Machine-learning estimates, not calculations

barium zirconate (100) (Pm-3m) on Ba3TiS5(001) (I4/mcm) | estimated r²SCAN+rVV10 | interfacial work of separation 0.95 J m⁻²
technetium(10-10) (P6_3/mmc) on sodium nitrate (10-14) (R-3c) | estimated r²SCAN+rVV10 (remark: this method failed a lab check: work of separation) | interfacial work of separation 0.78 J m⁻²
Y3Ge5(010) (Fdd2) on BaAu2P4(001) (Fddd) | estimated r²SCAN+rVV10 (remark: this method failed a lab check: work of separation) | interfacial work of separation 1.59 J m⁻²
Nb3S4(10-10) (P6_3/m) on TaRu(111) (P4/mmm) | estimated r²SCAN+rVV10 | interfacial work of separation 2.52 J m⁻²
magnesium silicon arsenide (110) (I-42d) on lanthanum fluorosulfide (101) (P4/nmm) | estimated r²SCAN+rVV10 | interfacial work of separation 0.98 J m⁻²
technetium(0001) (P6_3/mmc) on hafnium disilicide (001) (Cmcm) | estimated r²SCAN+rVV10 | interfacial work of separation 4.35 J m⁻²
zinc metasilicate (110) (C2/c) on strontium telluride (100) (Fm-3m) | estimated r²SCAN+rVV10 | interfacial work of separation 0.93 J m⁻²
Nb2AlC(0001) (P6_3/mmc) on NbAu2(10-11) (P6/mmm) | estimated r²SCAN+rVV10 | interfacial work of separation 4.7 J m⁻²
silver sulfate (001) (Fddd) on bismuth tantalate (010) (Pnna) | estimated r²SCAN+rVV10 | interfacial work of separation 0.38 J m⁻²
iron(100) (Im-3m) on yttrium disilicide (11-20) (P6/mmm) | estimated r²SCAN+rVV10 | interfacial work of separation 3.5 J m⁻²
indium arsenide (111)A (F-43m) on aluminum antimonide (111)A (F-43m) | estimated r²SCAN+rVV10 | interfacial work of separation 1.51 J m⁻²
aluminum antimonide (111)B (F-43m) on BaMg2As2(0001) (P-3m1) | estimated r²SCAN+rVV10 | interfacial work of separation 1.05 J m⁻²